Machine-learning estimates, not calculations

{"compound": "ZrPtGe(001)/MnPd(001) interface", "method": "ML-estimated r2SCAN+rVV10", "work of separation [J/m²]": 3.83}
{"compound": "F-43m AlSb(110) on Ama2 Sr2SnS4(100)", "method": "ML-estimated r2SCAN+rVV10", "work of separation [J/m²]": 0.56}
{"compound": "P63/mmc Ru2B3(10-10) on P42/mnm TiO2(110)", "method": "ML-estimated r2SCAN+rVV10", "remark": "this method failed a lab check: work of separation", "work of separation [J/m²]": 1.76}
{"compound": "Ti(0001)/CoGe₂(111) interface", "method": "ML-estimated r2SCAN+rVV10", "work of separation [J/m²]": 4}
{"compound": "CaF₂(110)–Cd(0001) interface", "method": "ML-estimated r2SCAN+rVV10", "remark": "this method failed a lab check: a work of adhesion's change between two substrates", "work of separation [J/m²]": 0.39}
{"compound": "Fe₂B(101)/In(101) interface", "method": "ML-estimated r2SCAN+rVV10", "work of separation [J/m²]": 2.1}
{"compound": "Ti₂InN(0001)/LaGa₂(0001) interface", "method": "ML-estimated r2SCAN+rVV10", "work of separation [J/m²]": 3.68}
{"compound": "TaSi₂(101̄0)/AgCd₂GaS₄(100) interface", "method": "ML-estimated r2SCAN+rVV10", "remark": "this method failed a lab check: work of separation", "work of separation [J/m²]": 1.82}
{"compound": "I4/mmm TiAl3(001) on R-3m LiRhO2(10-14)", "method": "ML-estimated r2SCAN+rVV10", "remark": "this method failed a lab check: work of separation", "work of separation [J/m²]": 3.2}
{"compound": "YAlO₃(010)–V(110) interface", "method": "ML-estimated r2SCAN+rVV10", "remark": "this method failed a lab check: a work of adhesion's change between two substrates", "work of separation [J/m²]": 3.09}
{"compound": "Ti₃AlC₂(0001)/Cr(111) interface", "method": "ML-estimated r2SCAN+rVV10", "work of separation [J/m²]": 3.25}
{"compound": "SrPd₂(100)/Cu₂HgGeS₄(001) interface", "method": "ML-estimated r2SCAN+rVV10", "remark": "this method failed a lab check: work of separation", "work of separation [J/m²]": 1.93}
{"compound": "VH₂(111)/V₃Sb(100) interface", "method": "ML-estimated r2SCAN+rVV10", "work of separation [J/m²]": 2.98}
{"compound": "Fm-3m HfC(100) on R-3m RbTbSe2(10-11)", "method": "ML-estimated r2SCAN+rVV10", "remark": "this method failed a lab check: work of separation", "work of separation [J/m²]": 0.42}
{"compound": "ScB₁₂(110)/Ti₃InN(111) interface", "method": "ML-estimated r2SCAN+rVV10", "work of separation [J/m²]": 4.55}
{"compound": "WSi₂(101)/RhTe(101̄0) interface", "method": "ML-estimated r2SCAN+rVV10", "work of separation [J/m²]": 1.96}